Q: What does ML-DFT-r2SCAN give for Hg19Rb5 (I4/m) (remark: probably metallic, and in good metals electrons carry most of the heat)?
A: The minimum phonon thermal conductivity is 0.21 W/m-K.

Task: estimate the ML-r2SCAN+rVV10 result for Li4P2Se6 (C2/m).
Answer: minimum phonon thermal conductivity 0.59 W/m-K